Properties predicted by machine learning for known or invented materials:

ML-r2SCAN+rVV10 predicts that CeCl2F4 (space group P2/m) has a modulus of rigidity of 13.9 GPa.
ML-HSE06+SOC gives the junction between InAlAs (62.5% In) and In$_{0.625}$Ga$_{0.375}$As$_{0.1875}$P$_{0.8125}$, strained to In$_{0.25}$Al$_{0.75}$As (001) (remark: this method failed a lab check) a valence band discontinuity ΔE$_{v}$ (positive if higher in the first layer) of 0.26 eV.
ML-r2SCAN+rVV10 gives melt-quenched amorphous Te-S-W (30 at.% S and 19 at.% W, balance Te) (remark: a learned potential made the glass) an elastic modulus (E) of 25.6 GPa.
ML-r²SCAN gives CuDyO$_{3}$ (space group Pnma, No. 62) an effective mass of a hole (m*$_{h}$) of 2.79 m0.
ML-r²SCAN predicts that a (0 2 1) slab of Si$_{2}$Ti (space group Cmcm, No. 63) has a workfunction of 4.80 eV.
ML-r²SCAN gives Au$_{3}$Ca$_{2}$Rh$_{2}$ (space group C2/m, No. 12) a modulus of rigidity of 34.4 GPa.
ML-r²SCAN gives a (0 1 1) slab of LiNaSe$_{5}$Te$_{5}$Y$_{8}$ (space group Immm, No. 71) a workfunction of 2.87 eV.
ML-r²SCAN predicts that melt-quenched amorphous Sn-Zr-Ge-O (cation ratio Sn:Zr:Ge = 75:15:10) (remark: a learned potential made the glass) has a static relative permittivity of 15.0.